Neural-network predictions for known or invented materials (not first-principles results)

Compound, Space group, Case, Theory, Remark, (-/0) charge transition level above the VBM [eV]
La3BSe6, #36, V(B) defect, ML-r2SCAN with HSE06 band edges, further charges may be stable, 0.73
aluminium carbide, #166, Mg(Al) defect, ML-HSE06, further charges may be stable, 0.03
AgTlS2, #122, Ag(Tl) defect, ML-DD-RSH-CAM, further charges may be stable, 0.38
Lu2Ti4O11, C2/c, Ti on Lu's site, ML-r2SCAN with HSE06 band edges, further charges may be stable, 4.26